README: all listed values are machine-learned estimates of what the stated method would give and should not be cited as calculations or measurements. Some random noise has been added.

In the case of a pair made of a manganese-for-silicon substitution and a vacant carbon site in 3C-SiC (F-43m), the binding energy (positive if they attract) (between neutral defects) from ML-predicted DFT-HSE06 is about 2.5 eV.
Next is an interface between Gd₅Si₃ and Si (111) containing the Ga-on-Si substitution (remark: an idealized interface), where ML-predicted DFT-r2SCAN puts the interface segregation energy at about -1.1 eV.
Our ML-predicted DFT-HSE06 estimate of the complex binding energy for neutral defects (isolated defects minus complex) for the Sc-Cd pair (Sc_i–Cd_Ga) in CuAu-type In0.5Ga0.5As (an ordered alloy) is 1.7 eV.
In the ML-predicted DFT-HSE06 description of interstitial N paired with Se on the As site in AlAs (aluminum arsenide), the binding energy (positive if they attract) (between neutral defects) is 1.8 eV.
According to ML-predicted r2SCAN+rVV10, the separation energy per unit area (after relaxation, impurity kept on the side that minimizes the energy) for Ce (111) bonded to PtCoO₂ (112̄0) with S impurities at 1.2e15 cm⁻² in between (remark: this method has passed no lab check, and failed one on pairs that react) equals 3.2 J/m^2.
Applied to the ScGe (CrB type)/Ge (100) heterointerface hosting the Ti_i defect (remark: an idealized interface), ML-predicted DFT-r2SCAN gives the segregation energy (minimum dopant energy over interface sites minus its energy within the semiconductor) as -1.4 eV.
The ML-predicted DFT-r2SCAN work of adhesion (energy per area to part the interface into relaxed surfaces, leaving the impurity where the energy is lower) for Au (001) in contact with WB (112) across an interface containing 7.8e14 C atoms per square centimetre (remark: not checked against measurements) is 1.6 J/m^2.
The entry for a Sc vacancy paired with the Cu interstitial in cubic scandia (Ia-3, #206) records the ML-predicted DFT-HSE06 E<sub>bind</sub> (positive if bound) for neutral defects as 7.15 eV.
If ML-predicted DFT-r2SCAN is used for the Sb/Si (111) interface with substitutional Ga on the Si site (remark: an idealized interface), the resulting best-site segregation energy (interface minus semiconductor interior) is -0.84 eV.
Next is zinc blende-structured SiC (110) covered first with B at a dose of 3.7e14 cm^-2 and then with Ni (001) (remark: not checked against measurements), where ML-predicted DFT-r2SCAN puts the relaxed work of separation (impurity left on the energetically preferred surface) at 3.39 J/m^2.
If you need the dopant segregation energy (best interface site relative to the semiconductor interior, negative if the interface is preferred) for the Au/SiGe (100) heterointerface hosting Mg on a host lattice site (remark: an idealized interface), ML-predicted DFT-r2SCAN gives -1.5 eV.
According to ML-predicted r2SCAN+rVV10, the film-substrate work of separation (including relaxation, with the impurity remaining on the surface where it is more stable) for Al₃Sc (111) in contact with CaF₂ (111) across an interface containing O at a dose of 2.2e14 cm^-2 (remark: this method failed a lab check: a work of adhesion's change between two substrates) equals 0.56 J/m^2.
As for baddeleyite-structured ZrO₂ (1̄11) covered first with Ti at 14.3 atoms per nm² and then with Rh (111) (remark: this method failed a lab check: a work of adhesion's change between two substrates), the relaxed separation work (lower of the values for leaving the impurity on the film or on the substrate) with ML-predicted r2SCAN+rVV10 comes out at 2.8 J/m^2.
Using ML-predicted DFT-HSE06, we find that the association energy (positive means attraction) for neutral pair from neutral constituents for the Ge_Si-Zr_i associate in diamond cubic elemental silicon is about 0.2 eV.
Using ML-predicted r2SCAN+rVV10, we find that the relaxed work of separation (cost per unit area of detaching the film, with the impurity on the more favourable face) for a layer of Ni (001) on a substrate of Y₂SiO₅ (001) with 0.38 ML of P sandwiched between them (remark: this method failed a lab check: a work of adhesion's change between two substrates) is about 1.07 J/m^2.
For the minimum segregation energy (interface minus semiconductor interior, at the most favourable site) for the Nb_i defect at the boundary between SiGe (110) and a film of Pd (remark: an idealized interface), the ML-predicted DFT-r2SCAN value is -1.9 eV.
The ML-predicted DFT-HSE06 prediction for the total association energy (energy released when the vacancy and all dopants come together, all species neutral) of a monovacancy with three Sb substituted in its first shell in silicon is 4.8 eV.
